MgCdZn2As4 [Pmn2_1, No. 31] / ML-DFT-r2SCAN / high-frequency dielectric constant 12.5
LiBe2AlGe4S8Cl8 [P1, No. 1] / ML-DFT-r2SCAN / optical dielectric constant calculated with r2SCAN 3.44
Sr7Cu16CdO24 [P2/m, No. 10] / ML-r2SCAN+U and HSE06 / high-frequency dielectric constant 4.61
Bi3BO6 [Cmc2_1, No. 36] / ML-DFT-HSE06 / high-frequency dielectric constant 5.32
Y3MnAlSe7 [Immm] / ML-DFT-HSE06 / high-frequency dielectric constant 6.92
Cs4Na6In5O10F5 [R3m] / ML-DFT-HSE06 / high-frequency dielectric constant 2.94
CoRu3Sb9Te3 [P1] / ML-DFT-r2SCAN / optical dielectric constant calculated with r2SCAN 23.4
K2FeAlO4 [P-3m1, No. 164] / ML-DFT-HSE06 / high-frequency dielectric constant 3.53
CaMgSnS4 [P4122] / ML-DFT-r2SCAN / high-frequency dielectric constant 5.23
Ge2V4O10(TeO3) [P1] / ML-HSE06, on the structure from HSEsol / optical dielectric constant ε∞ calculated with HSE06 4.09
SiAgSnHgSe4 [P-1, No. 2] / ML-DFT-r2SCAN / optical dielectric constant calculated with r2SCAN 9.5
Ba8Bi3PSe2 [P2_1/m, No. 11] / ML-DFT-r2SCAN / optical dielectric constant calculated with r2SCAN 8.00